Approximate values: calculated results with some random noise added.

The approximate dielectric-dependent hybrid + spin-orbit coupling data give the ΔEc (YScO₃ relative to PbHf₀.₅Ge₀.₅O₃) for a PbHfₓGe₁₋ₓO₃ (x = 0.5)/YScO₃ heterostructure, pseudomorphic on PbHf₀.₅Ge₀.₅O₃(001) (remark: this method failed a lab check: barrier for electrons) as about 2.5 eV.
Modelling GaP/AlAs0.3125P0.6875 on GaP(001) with approximate HSE06 + spin-orbit coupling, one finds that the ΔEc (AlAs₀.₃₁₂₅P₀.₆₈₇₅ relative to GaP) is about -0.99 eV.
At the approximate HSE06 + spin-orbit coupling level, the ΔEc (In₀.₁₂₅Al₀.₅₆₂₅Ga₀.₃₁₂₅As relative to GaAs) for GaAs/In0.125Al0.5625Ga0.3125As on GaAs(001) is about 0.16 eV.
Turning to Al0.5625Ga0.4375P/AlP on GaP(110), the approximate HSE06 + spin-orbit coupling ΔEc (AlP relative to Al₀.₅₆₂₅Ga₀.₄₃₇₅P) amounts to -0.2 eV.
Within the approximate dielectric-dependent hybrid + spin-orbit coupling approximation, the ΔEc (KTaO₃ relative to PbSn₀.₅Ti₀.₅O₃) for a PbSnₓTi₁₋ₓO₃ (x = 0.5)/KTaO₃ heterostructure, pseudomorphic on SrTiO₃(001) (remark: this method failed a lab check: barrier for electrons) takes the value -0.3 eV.
With exchange and correlation described by approximate dielectric-dependent hybrid + spin-orbit coupling, the ΔEc (KTaO₃ relative to Ba₀.₅Sr₀.₅HfO₃) for a BaₓSr₁₋ₓHfO₃ (x = 0.5)/KTaO₃ heterostructure, pseudomorphic on SrHf₀.₅Sn₀.₅O₃(001) (remark: this method failed a lab check: barrier for electrons) is -2.09 eV.
The approximate dielectric-dependent hybrid + spin-orbit coupling result for the ΔEc (LaScO₃ relative to BaTiO₃) of a BaTiO₃/LaScO₃ heterostructure, pseudomorphic on BaTiO₃(001) (remark: this method failed a lab check: barrier for electrons) is about 2.8 eV.
Note that the approximate HSE06 + spin-orbit coupling ΔEc (GaAs₀.₄₃₇₅Sb₀.₅₆₂₅ relative to In₀.₅Al₀.₅As) for an InₓAl₁₋ₓAs (x = 0.5)/GaAs₁₋ₓSbₓ (x = 0.5625) heterostructure, pseudomorphic on InP(001) is about 0.18 eV.
Question: For an Al₀.₁₂₅Ga₀.₈₇₅As₀.₁₂₅Sb₀.₈₇₅/Al₀.₆₂₅Ga₀.₃₇₅As₀.₆₈₇₅Sb₀.₃₁₂₅ heterostructure, pseudomorphic on InP(110), what is the ΔEc (Al₀.₆₂₅Ga₀.₃₇₅As₀.₆₈₇₅Sb₀.₃₁₂₅ relative to Al₀.₁₂₅Ga₀.₈₇₅As₀.₁₂₅Sb₀.₈₇₅) in approximate HSE06 + spin-orbit coupling? Answer: 0.31 eV.
Approximate HSE06 + spin-orbit coupling ΔEc (AlSb relative to In₀.₁₈₇₅Al₀.₈₁₂₅As₀.₃₁₂₅Sb₀.₆₈₇₅) for an In₀.₁₈₇₅Al₀.₈₁₂₅As₀.₃₁₂₅Sb₀.₆₈₇₅/AlSb heterostructure, pseudomorphic on GaSb(001): 0.23 eV.
For reference, the approximate dielectric-dependent hybrid + spin-orbit coupling ΔEc (KNbO₃ relative to SrTiO₃) for SrTiO3/KNbO3 on KNbO3(001) (remark: this method failed a lab check: barrier for electrons) is about -0.8 eV.
Within the approximate dielectric-dependent hybrid + spin-orbit coupling approximation, the ΔEc (β-Al₁.₅Ga₀.₅O₃ relative to β-Al₁.₂₅In₀.₂₅Ga₀.₅O₃) for a β-Al₁.₂₅In₀.₂₅Ga₀.₅O₃/β-(AlₓGa₁₋ₓ)₂O₃ (x = 0.75) heterostructure, pseudomorphic on β-Al₁.₅Ga₀.₅O₃(001) takes the value about 0.76 eV.
Within the approximate HSE06 + spin-orbit coupling approximation, the ΔEc (Al₀.₇₅Ga₀.₂₅N relative to AlN) for an AlN/AlₓGa₁₋ₓN (x = 0.75) heterostructure, pseudomorphic on Al₀.₇₅Ga₀.₂₅N(0001) takes the value -0.4 eV.
Note that the approximate HSE06 + spin-orbit coupling ΔEc (Al₀.₉₃₇₅Ga₀.₀₆₂₅As relative to In₀.₅Al₀.₅P) for an InₓAl₁₋ₓP (x = 0.5)/AlₓGa₁₋ₓAs (x = 0.9375) heterostructure, pseudomorphic on GaAs(001) is about 0.10 eV.
With the approximate HSE06 + spin-orbit coupling functional, the ΔEc (Al₀.₀₆₂₅Ga₀.₉₃₇₅As relative to AlAs₀.₈₇₅P₀.₁₂₅) for an AlAs₁₋ₓPₓ (x = 0.125)/AlₓGa₁₋ₓAs (x = 0.0625) heterostructure, pseudomorphic on GaAs(001) works out to -0.08 eV.
In approximate HSE06 + spin-orbit coupling, the ΔEc (In₀.₃₁₂₅Al₀.₂₅Ga₀.₄₃₇₅As₀.₁₂₅Sb₀.₈₇₅ relative to InAs) associated with InAs/In0.3125Al0.25Ga0.4375As0.125Sb0.875 on InAs0.6875Sb0.3125(110) (remark: a layer has next to no gap) is about 1.1 eV.
For an InₓGa₁₋ₓAs (x = 0.125)/AlAs heterostructure, pseudomorphic on AlAs(001), the ΔEc (AlAs relative to In₀.₁₂₅Ga₀.₈₇₅As) at the approximate HSE06 + spin-orbit coupling level of theory is about 0.1 eV.
At the approximate HSE06 + spin-orbit coupling level, the ΔEc (In₀.₉₃₇₅Al₀.₀₆₂₅As relative to AlSb) for AlSb/In0.9375Al0.0625As on GaSb(001) is -1.3 eV.
